crystal & space group & theory & B$_{0}$ [GPa] \\
\hline
Tm$_{7}$TiBe$_{4}$In$_{7}$Au$_{14}$ & Pm & ML-DFT (r2SCAN) & 105 \\
FeAg$_{2}$B$_{2}$Os$_{2}$ & Amm2 & ML-DFT (r2SCAN) & 203 \\
Mg$_{2}$Al$_{4}$ZrGeN$_{8}$ & Pm & ML-DFT (r2SCAN) & 179 \\
YTi$_{2}$VN$_{4}$ & Fm$\bar{3}$m & ML-DFT (r2SCAN) & 243 \\
ordered Sr$_{0.5}$Ca$_{0.5}$CoSi & P4/nmm & ML-r2SCAN+rVV10 & 45.7 \\
Th2CF2 & P-3m1 & ML-DFT (r2SCAN) & 124 \\
La$_{2}$MgPd & Fm$\bar{3}$m & ML-DFT (r2SCAN) & 49.1 \\
Au$_{2}$In$_{2}$Rh & P6$_{3}$/mmc & ML-DFT (r2SCAN) & 115 \\
Cs$_{2}$S$_{2}$ & P$\bar{6}$2m & ML-r2SCAN+rVV10 & 16.5 \\
BaIr4S8 & F-43m & ML-DFT (r2SCAN) & 90 \\
La$_{2}$CrPt$_{5}$ & C2 & ML-DFT (r2SCAN) & 137 \\
CaPt(BO$_{3}$)$_{2}$ & R$\bar{3}$ & ML-DFT (r2SCAN) & 140 \\
Ba$_{4}$Sc$_{2}$Ta$_{2}$S$_{9}$O$_{3}$ & P2$_{1}$ & ML-DFT (r2SCAN) & 60 \\
Cu$_{4}$MnTe$_{5}$ & I$\bar{4}$ & ML-DFT (r2SCAN) & 54 \\
Li$_{3}$In$_{2}$(PO$_{4}$)$_{3}$ & R$\bar{3}$m & ML-DFT (r2SCAN) & 100 \\
AcRhH$_{6}$ & R$\bar{3}$m & ML-DFT (r2SCAN) & 69 \\
Y2Nb3 & Fmmm & ML-DFT (r2SCAN) & 79 \\
La2Mg17Ru4 & I-42m & ML-DFT (r2SCAN) & 57 \\
Sr$_{3}$MgSe$_{4}$ & Cmmm & ML-r2SCAN+rVV10 & 49.6 \\
Ag$_{2}$IrGa & P4/nmm & ML-DFT (r2SCAN) & 141 \\
BaYAuS$_{3}$ & Cmcm & ML-r2SCAN+rVV10 & 60 \\
TbHoIn$_{2}$O$_{6}$ & Pmc2$_{1}$ & ML-DFT (r2SCAN) & 169 \\
MoPtW$_{3}$C & P2/m & ML-DFT (r2SCAN) & 320 \\
BaTaInGe$_{2}$ & I$\bar{4}$m2 & ML-DFT (r2SCAN) & 65 \\
Ba$_{2}$CaSbO$_{6}$ & P2$_{1}$/c & ML-DFT (r2SCAN) & 106 \\
Ho2SbO2 & I4/mmm & ML-DFT (r2SCAN) & 83 \\
Mg2Lu2Se5 & P-3m1 & ML-r2SCAN+rVV10 & 42.9 \\
Sr$_{3}$PtZrS$_{6}$ & C2/c & ML-DFT (r2SCAN) & 52 \\
Mn$_{3}$Al$_{4}$Fe$_{14}$CoGe$_{42}$ & Fmm2 & ML-DFT (r2SCAN) & 103 \\
Au8Ga2Ge & C2/m & ML-DFT (r2SCAN) & 113 \\
Hf$_{4}$Sc$_{2}$H$_{3}$Ir$_{12}$Pt$_{6}$ & Fm$\bar{3}$m & ML-DFT (r2SCAN) & 273 \\
FeCo$_{7}$Cu$_{2}$Te$_{2}$ & P3m1 & ML-DFT (r2SCAN) & 55 \\